Task: estimate the ML-HSE result for S-site N in TeS5 in C2 (remark: further charges may be stable).
Answer: transition level above valence band (0/-1) 0.87 eV

Task: estimate the ML-r2SCAN+rVV10 with HSE06 band edges result for Rh(001) on Li2CO3(001) (zabuyelite structure).
Answer: electron barrier 4.19 eV

Task: estimate the ML-r²SCAN result for the (010) surface of Li2Si4O9 in Cmce.
Answer: surface energy 0.77 J/m2

Q: What does ML-r2SCAN+rVV10 give for AgMg(110) on Al2O3(11−20) (corundum structure) (remark: this method failed a lab check)?
A: The work of separation is 1.29 J/m².

Q: What does an ML model of a dielectric-dependent hybrid+SOC give for KTaO3/Sr0.5Pb0.5SnO3 on LaInO3(001) (remark: this method failed a lab check)?
A: The electron barrier from the first layer into the second is -0.02 eV.

Q: What does ML-r2SCAN+rVV10 with HSE06 band edges give for monolayer antimonene contacted by Ca2N (remark: this method failed a lab check)?
A: The electron barrier is 0.63 eV.

Q: What does ML-r2SCAN with HSE06 band edges give for Sb-site Cr in Na3SbO3 in I-43m (remark: further charges may be stable)?
A: The transition level above valence band (0/-1) is 3.51 eV.

Q: What does ML-r2SCAN+rVV10 give for HgTe2F10 in C2/c?
A: The mean electron mass is 1.33 m_e.

Task: estimate the ML model of a dielectric-dependent hybrid+SOC result for a β-(AlxGa1−x)2O3 (x = 0.375)/β-Al0.5In0.25Ga1.25O3 heterostructure on β-Al1.25In0.25Ga0.5O3(001) (remark: this method failed a lab check).
Answer: electron barrier from the first layer into the second -0.49 eV

Q: What does ML-r²SCAN give for Ho2Rh3Ge5 in Ibam?
A: The shear modulus is 46.3 GPa.

Q: What does ML-r2SCAN+rVV10 give for Al7As5S3 in Cm?
A: The bulk modulus is 61 GPa.

Q: What does ML-r²SCAN give for amorphous SiO2/HfO2 with an oxide layer of 50% Po and 50% Tb (remark: a learned potential made the glass; this method failed a lab check; the HfO2 is largely crystalline)?
A: The threshold shift is -0.741 V.

Q: What does ML-r²SCAN give for Cr3GeB4 in Pmmm?
A: The plasma frequency is 2.39 eV.

Task: estimate the ML-r2SCAN+U+rVV10 result for Cs3PbMn2Br9 in P-3m1.
Answer: hole mass 1.21 m_e

Q: What does ML-r²SCAN give for a neutral Ca vacancy defect in Ca2CdSe3 in Cc (Ca-rich limit)?
A: The defect formation energy is 6.50 eV.

Q: What does ML-r2SCAN+rVV10 give for H6C5S2N6O2 in P21/c?
A: The mean electron mass is 6.5 m_e.

Task: estimate the ML-r²SCAN result for UV2Rh20 in Fd-3m.
Answer: predicted band gap 0.00 eV

Q: What does ML-r²SCAN give for Sr3ScCu3Bi2Cl4O10 in Cmcm?
A: The mean electron mass is 2.28 m_e.

Q: What does ML-RPBE give for the (01-12) surface of La3Zn17Si2Au10 in P-3m1?
A: The adsorption energy of Cl by RPBE is -1.62 eV.

Task: estimate the ML-r2SCAN+rVV10 result for cubic MgAg(110) with a cubic ScPt(110) overlayer, lattice match 4 (remark: this method failed a lab check).
Answer: work of separation 2.21 J/m²

Q: What does ML-r2SCAN+rVV10 give for Sr4P2Te in Fd-3m?
A: The mean electron mass is 0.38 m_e.

Q: What does ML-r2SCAN+rVV10 give for a-Al0.59Ta0.41O1.91 (remark: a learned potential made the glass)?
A: The density is 5.63 g/cm³.

Task: estimate the ML-r²SCAN result for a neutral Ca vacancy in Ca3Sc2N4 in C2/c (Ca-rich).
Answer: defect formation energy 4.83 eV

Q: What does ML-r²SCAN give for CsNbO3 in P21/c (at 300 K)?
A: The isotopically pure lattice thermal conductivity is 0.97 W/(m K).